# Surrogate-model predictions for possibly hypothetical materials (not simulated directly)

We ran ML-r2SCAN+rVV10 on the (202̄3) face of Cs₂Sr (P6₃/mmc, #194) and found that its E_surf is 0.15 J/m2.
When CuZn₂AsTe₂ (I4̄m2, #119) is calculated with ML-r2SCAN+rVV10, the hole effective mass is 0.46 mₑ.
When the (010) face of YGa₉Pt₂₁ (Cm, #8) is calculated with ML-r2SCAN meta-GGA, the WF is 4.87 eV.
We ran ML-HSE06 hybrid DFT on the (10-10) surface of Gd8Lu7GaO24 (P32) (from the bulk band edges) and found that its E_vac − E_VBM is 5.90 eV.
When bilayer Bi3Cl8 is calculated with ML-r2SCAN+rVV10 (remark: this method failed a lab check), the work of separation W_sep is 0.247 J/m2.
When Fe₄Ni₃B₉Ru₈ (Cmcm, #63) is calculated with ML-r2SCAN meta-GGA, the formation energy is -0.25 eV atom⁻¹.
When the (011̄8) face of Mg₃ZrRh₄ (R3̄m, #166) is calculated with ML-r2SCAN meta-GGA, the WF is 4.24 eV.
We ran ML-r2SCAN+rVV10 on the (011̄2) face of InSi₄S (R3̄m, #166) (from the bulk band edges) and found that its E_vac − E_VBM is 4.99 eV.
When CaZnSi2P4 (I-4) is calculated with ML-r2SCAN meta-GGA, the hole effective mass is 0.65 mₑ.
We ran ML-r2SCAN meta-GGA on Al₉Cr₃Fe₁₈Ag₁₂Ir₆Pd₂ (P4₂/nnm, #134) and found that its predicted band-gap energy is 0.00 eV.
When BaSr (P-6m2) is calculated with ML-r2SCAN meta-GGA, the orientation-averaged linear expansion coefficient α(300 K) is 19.7 ppm/°C.
When the (105) face of HfPtAu (I4mm, #107) is calculated with ML-RPBE, the DFT-RPBE adsorption energy E_ads of O is -0.61 eV.
We ran ML-r2SCAN+rVV10 on the (111̄) face of BaLa₄S₅ (C2/m, #12) and found that its WF is 2.13 eV.
When MgTi₄Co₅ (I4/m, #87) is calculated with ML-r2SCAN meta-GGA, the rigidity modulus is 92 GPa.
When Cs₂KBr₃ (P3̄m1, #164) is calculated with ML-r2SCAN+rVV10, the hole effective mass is 4.1 mₑ.
When the (11-1) surface of Li2SO4 (P21/c) is calculated with ML-r2SCAN+rVV10, the E_vac − E_VBM is 7.18 eV.
We ran ML-r2SCAN meta-GGA on Nd₂Fe₁₅Co₂ (R3̄m, #166) and found that its plasma frequency is 3.33 eV.
We ran ML-r2SCAN meta-GGA on NaAg₇Cl₁₂ (Im3̄, #204) and found that its bulk modulus B is 38.8 GPa.
We ran ML-r2SCAN+rVV10 with HSE06 band edges on Pm-3m LuMg(100) on P63/mmc BN(0001) (remark: this method failed a lab check) and found that its n-SBH is 1.25 eV.
When the LaLu₀.₂₅Al₀.₇₅O₃/Ba₀.₅Pb₀.₅Sn₀.₂₅Ti₀.₇₅O₃ interface (substrate: YLuO₃(001)) is calculated with an ML model of a dielectric-dependent hybrid + spin-orbit coupling (remark: this method failed a lab check), the VBO (LaAl₀.₇₅Lu₀.₂₅O₃ − Ba₀.₅Pb₀.₅Sn₀.₂₅Ti₀.₇₅O₃) is -0.30 eV.
When the Sr₅Ge₃/c-BN (001) contact is calculated with ML-r2SCAN with HSE06 band edges (remark: this method failed a lab check), the n-SBH is 3.28 eV.
When Ti₀.₅₇In₀.₂₇La₀.₁₆OxNy glass (N/(N+O) = 0.2) is calculated with ML-r2SCAN+rVV10 (remark: a learned potential made the glass), the density is 5.28 g cm⁻³.
When Ca₂TiO(AsO₄)₂ (Cc, #9) is calculated with ML-HSE06 hybrid DFT, the electronic dielectric constant is 3.53.
We ran ML-r2SCAN+rVV10 on Ni(001) on Zr-ended ZrB2(0001) (aluminium diboride structure) (remark: this method failed a lab check) and found that its W_sep is 5.24 J/m2.
We ran ML-r2SCAN+rVV10 with HSE06 band edges on the orthorhombic TaNi₃ (010)/orthorhombic YAlO₃ (110) contact, fit 3 (remark: this method failed a lab check) and found that its n-SBH is 3.03 eV.
When the ML BiOCl/Ru (112̄0) interface is calculated with ML-r2SCAN+rVV10 with HSE06 band edges (remark: this method failed a lab check), the n-SBH is -0.35 eV.
When the Ge₀.₉₀₆₂₅Si₀.₀₉₃₇₅/Ge₀.₇₈₁₂₅Si₀.₂₁₈₇₅ interface (substrate: GaP(001)) is calculated with ML-HSE06 + spin-orbit coupling (remark: this method failed a lab check), the CBO (Si₀.₂₁₈₇₅Ge₀.₇₈₁₂₅ − Si₀.₀₉₃₇₅Ge₀.₉₀₆₂₅) is -0.10 eV.
We ran ML-r2SCAN+rVV10 on PbSn₂PoF₂ (Pnma, #62) and found that its bulk modulus B is 30.2 GPa.
When the GaP₀.₁₂₅As₀.₈₇₅/GaP₀.₆₂₅As₀.₃₇₅ interface (substrate: GaP(001)) is calculated with ML-HSE06 + spin-orbit coupling (remark: this method failed a lab check), the VBO (GaAs₀.₈₇₅P₀.₁₂₅ − GaAs₀.₃₇₅P₀.₆₂₅) is 0.33 eV.
When the ML GaS/TiSe₂ interface is calculated with ML-r2SCAN+rVV10 with HSE06 band edges (remark: this method failed a lab check), the n-SBH is 1.86 eV.
We ran ML-r2SCAN+U+rVV10 on LiBiBr₄ (C2/m, #12) and found that its hole effective mass is 1.41 mₑ.
We ran ML-r2SCAN meta-GGA on Na4DyY2ScS8 (P-1) (at 300 K) and found that its kL (no isotope scattering) is 2.60 W m-1 K-1.